Estimates for ideal, clean interfaces

crystal	theory	remark	work of separation [J/m²]
Be (0001)/Zr5Al3C (0001)	estimated r2SCAN+rVV10	-	3.2
PtO2 (010)/Ta3N5 (023)	estimated r2SCAN+rVV10	-	1.66
Sr (111) on TiO2-terminated BaTiO3 (001)	estimated r2SCAN+rVV10	this method failed a lab check: a work of adhesion's change between two substrates	2.35
YbIn (100)/Cu15Si4 (110)	estimated r2SCAN+rVV10	-	2.69
W (110) on PbO (001)	estimated r2SCAN+rVV10	this method failed a lab check: a work of adhesion's change between two substrates	0.89
Sb (0001) on ZnO (11−20)	estimated r2SCAN+rVV10	this method failed a lab check: a work of adhesion's change between two substrates	0.55
Pm-3m ScPd3(110) on P-4m2 InGaP2(112) [zincblende (110)]	estimated r2SCAN+rVV10	this method failed a lab check: work of separation	2.42
Gd3BiO3 (100)/TaON (111)	estimated r2SCAN+rVV10	-	1.57
K2PtCl4 (001)/PbSe (100)	estimated r2SCAN+rVV10	-	0.22
I4/mmm Rb2HgO2(101) on P63mc MgTe(11-20)	estimated r2SCAN+rVV10	-	0.59
Pm-3m HoHg(100) on Ibam SiS2(110)	estimated r2SCAN+rVV10	this method failed a lab check: work of separation	2.25
YGe3 (001)/YSe (100)	estimated r2SCAN+rVV10	-	1.57
BaZnO2 (01-12)/TlBr (110)	estimated r2SCAN+rVV10	-	0.84
Ti2AlC (0001)/YbHg (110)	estimated r2SCAN+rVV10	-	2.78
TaIr3 (100)/NaInSe2 (10-14)	estimated r2SCAN+rVV10	this method failed a lab check: work of separation	1.96
Ba2TiSi2O8 (100)/AlInN2 (010) [wurtzite (10-10)]	estimated r2SCAN+rVV10	-	1.13
NdSe (100)/V2AlC (10-10)	estimated r2SCAN+rVV10	-	1.4
Pd2B (010)/NdMg2 (110)	estimated r2SCAN+rVV10	-	2.94
NbTe4 (100)/rock-salt NbN (100)	estimated r2SCAN+rVV10	-	0.94
NiS (11-20)/As (0001)	estimated r2SCAN+rVV10	-	0.42
R-3m NaRhO2(0001) on P-62m SrP(10-10)	estimated r2SCAN+rVV10	-	0.59
Fm-3m TiN(100) on R-3m KPrS2(10-14)	estimated r2SCAN+rVV10	this method failed a lab check: work of separation	0.62
V (110) on LiF (001)	estimated r2SCAN+rVV10	this method failed a lab check: a work of adhesion's change between two substrates	0.34
hexagonal Si3N4 (10-10)/CaHCl (001)	estimated r2SCAN+rVV10	-	0.44
NaCl (110)/Ca3SnO (110)	estimated r2SCAN+rVV10	-	0.65
FeNi3 (100)/BaTiF6 (11-20)	estimated r2SCAN+rVV10	this method failed a lab check: work of separation	0.66
Ni (001) on MgAl2O4 (001)	estimated r2SCAN+rVV10	this method failed a lab check: a work of adhesion's change between two substrates	1.2
R-3m MoB2(10-11) on P4/mmm FeNi(001)	estimated r2SCAN+rVV10	-	5.49
HfSi2 (021)/MnPd (110)	estimated r2SCAN+rVV10	-	3.18
P4/mbm Ta3B2(110) on Pm-3m YbHg(110)	estimated r2SCAN+rVV10	-	2.8
CaPtO3 (110)/LiTa3O8 (110)	estimated r2SCAN+rVV10	-	1.93
ZrC (100)/hexagonal CdS (10-10)	estimated r2SCAN+rVV10	this method failed a lab check: work of separation	0.9